Machine-learning estimates, not calculations

3C-SiC, K interstitial with O substituting for C as its nearest neighbour
functional: ML-HSE06
remark: shallow levels aren't counted
transition level below conduction band (+3/+2): 1.25 eV

alpha-Al2O3, Hf on Al's site next to interstitial C
functional: ML-HSE06
remark: shallow levels aren't counted
transition level below conduction band (0/-1): 3.28 eV

Hf0.5Zr0.5O2 in hafnia's polar orthorhombic form, with Hf and Zr in alternate (001) planes, Li_Zr-N_O pair
functional: surrogate HSE06
remark: shallow levels aren't counted
-2/-4 transition level relative to the CBM (downward): 2.75 eV

zircon-type ZrSiO4, substitutional Al on the Si site in the first coordination shell of a single Ca atom replacing Zr
functional: ML-HSE06
remark: shallow levels aren't counted
depth of the 0/-1 level below the CBM: 5.66 eV

2H-WS2 [P63/mmc], complex of Ga on the S site and Ta at a W site
functional: surrogate HSE06
remark: shallow levels aren't counted
ε(0/-1) measured down from the conduction band edge: 0.61 eV

rock-salt MgO, Be interstitial immediately neighbouring the Sn_Mg substitutional defect
functional: ML-predicted HSE06
remark: shallow levels aren't counted
depth of the +2/0 level below the CBM: 1.43 eV

wurtzite BeO, nearest-neighbor pair of a Cl atom occupying an O site and a Cd atom occupying a Be site
functional: surrogate HSE06
remark: shallow levels aren't counted
ε(-1/-3) measured down from the conduction band edge: 0.31 eV

monoclinic HfO2, As at a site normally held by Hf directly beside S substituting for O
functional: ML-HSE06
remark: shallow levels aren't counted
E_C − ε(+3/+1): 3.99 eV

baddeleyite (ZrO2), nearest-neighbour configuration of the Sn_Zr substitutional defect and an empty Zr lattice site
functional: ML-predicted HSE06
remark: shallow levels aren't counted
-4/-6 level below the conduction band minimum: 0.46 eV

2H-WSe2, single Re atom replacing W immediately neighbouring Te on the Se sublattice
functional: surrogate HSE06
remark: shallow levels aren't counted
CBM-referenced depth of ε(+1/0): 0.38 eV

hexagonal La2O3, C interstitial paired with Ca at a site normally held by La at nearest-neighbour distance
functional: ML-HSE06
remark: shallow levels aren't counted
+1/-1 thermodynamic level below the CBM: 2.09 eV

diamond (C), complex formed by Sn at a substitutional site and vanadium at a substitutional site
functional: ML-HSE06
remark: shallow levels aren't counted
(0/−) defect level below the bottom of the conduction band: 1.62 eV

bixbyite Sc2O3, first-neighbour pair formed by an interstitial Mn atom and a single Y atom replacing Sc
functional: ML-HSE06
remark: shallow levels aren't counted
depth of the +1/0 level below the CBM: 1.89 eV